Estimates for ideal, clean interfaces

We ran ML-r2SCAN+rVV10 on hexagonal ZrB2(10-11)/TaN(10-11) (P-62m) and found that its work per unit area to separate the interface into two free surfaces is 3.35 J/m^2.
When orthorhombic GeS(100)/tetragonal MgH2(101) is calculated with ML-r2SCAN+rVV10, the work per unit area to separate the interface into two free surfaces is 0.35 J/m^2.